Properties predicted by machine learning (not first-principles results):

potassium in palladium at 550 K; ML-DFT (r2SCAN); free energy of segregation to grain boundaries -0.98 eV
carbon in tungsten at 800 K; ML-DFT (r2SCAN); free energy of segregation to grain boundaries -2.80 eV
In in Ti at 500 K; ML-DFT (r2SCAN); free energy of segregation to grain boundaries -0.24 eV
Fe in Ru at 900 K; ML-DFT (r2SCAN); free energy of segregation to grain boundaries -0.29 eV
As in hcp Co at 550 K; ML-DFT (r2SCAN); free energy of segregation to grain boundaries -0.51 eV
lead in silver at 400 K; ML-DFT (r2SCAN); free energy of segregation to grain boundaries -0.34 eV
germanium in copper at 800 K; ML-DFT (r2SCAN); free energy of segregation to grain boundaries -0.38 eV
tellurium in aluminum at 400 K; ML-DFT (r2SCAN); free energy of segregation to grain boundaries -1.10 eV
Be in Al at 550 K; ML-DFT (r2SCAN); free energy of segregation to grain boundaries -0.38 eV
chromium in ruthenium at 600 K; ML-DFT (r2SCAN); free energy of segregation to grain boundaries -0.18 eV
fluorine in silver at 650 K; ML-DFT (r2SCAN); free energy of segregation to grain boundaries -0.61 eV
gold in titanium at 450 K; ML-DFT (r2SCAN); free energy of segregation to grain boundaries -0.35 eV
titanium in copper at 700 K; ML-DFT (r2SCAN); free energy of segregation to grain boundaries -0.43 eV
Sb in Ti at 500 K; ML-DFT (r2SCAN); free energy of segregation to grain boundaries -0.32 eV
nitrogen in tungsten at 900 K; ML-DFT (r2SCAN); free energy of segregation to grain boundaries -2.75 eV
bismuth in rhodium at 800 K; ML-DFT (r2SCAN); free energy of segregation to grain boundaries -0.91 eV
carbon in palladium at 650 K; ML-DFT (r2SCAN); free energy of segregation to grain boundaries -0.24 eV
barium in tungsten at 650 K; ML-DFT (r2SCAN); free energy of segregation to grain boundaries -3.08 eV
Rh in Mo at 600 K; ML-DFT (r2SCAN); free energy of segregation to grain boundaries -1.25 eV
Hf in Ti at 650 K; ML-DFT (r2SCAN); free energy of segregation to grain boundaries -0.14 eV
lanthanum in tantalum at 900 K; ML-DFT (r2SCAN); free energy of segregation to grain boundaries -1.30 eV
P in Ni at 550 K; ML-DFT (r2SCAN); free energy of segregation to grain boundaries -1.05 eV
bismuth in platinum at 500 K; ML-DFT (r2SCAN); free energy of segregation to grain boundaries -0.73 eV
boron in tantalum at 900 K; ML-DFT (r2SCAN); free energy of segregation to grain boundaries -2.53 eV